Estimates, from a fitted model

For each compound: ML-estimated second-order elastic constant C44 [GPa]; ML-estimated Debye temperature [K]; ML-estimated thermal conductivity [W/(cm K)]; ML-estimated bulk modulus [GPa]
LiCdF3: 25.6, 360, 0.026, 69
Au0.75Ga0.25: 24.0, 140, 0.28, 130
Sr2CuFeO3S: 51, 370, 0.035, 100
RbSi2F9: 8.0, 250, 0.017, 13
K9In2Cl15: 7.3, 190, 0.009, 16
Mo0.95Ta0.05: 111, 450, 1.2, 260
AgGa0.05Au2.95: 41.1, 180, 1.6, 150
Ga2Hg5O8: 15.2, 190, 0.025, 75
Al0.75In0.25: 15.8, 280, 1.4, 66
RbReF8: 9.1, 180, 0.010, 16
Mo3Sb6.33Te0.67: 69, 280, 0.037, 110
GaNO4 (P3121): 17.3, 300, 0.025, 26
CrMnN: 111, 560, 0.15, 180
V2SnCl6: 12.6, 200, 0.014, 25
LaB: 24.1, 300, 0.19, 64
NdW3AsO13: 34.2, 330, 0.018, 90
Tl3RhF6: 10.8, 160, 0.0057, 36
Nb0.02Hf0.98Ga2Co: 93, 350, 0.16, 140
Sr3P2: 24.0, 260, 0.018, 42
NdBi2B3O9: 36.1, 340, 0.014, 80
Hg4Cd9Te13: 14.3, 150, 0.011, 40
MgSi0.9Ge0.1O3 (No. 148): 110, 890, 0.09, 200
VCoNi: 126, 480, 0.30, 200
Ge2I4Sm2Zn: 12.3, 160, 0.0053, 24
Rb0.7Cs0.3Br (No. 221): 6.0, 150, 0.009, 15
Ti0.138V0.782Sb0.92O4 (No. 136): 92, 560, 0.056, 150
Ca3B2F12: 19.1, 370, 0.029, 47
Nb0.51Fe2.49: 94, 420, 0.17, 170
Ti2In2P6Ru3O28: 44.5, 460, 0.026, 77
Tl3Fe6RhS11: 19.9, 210, 0.022, 36
Tl2.99K0.01AsSe3: 7.0, 100, 0.0033, 19
MoPd3: 112, 350, 0.32, 210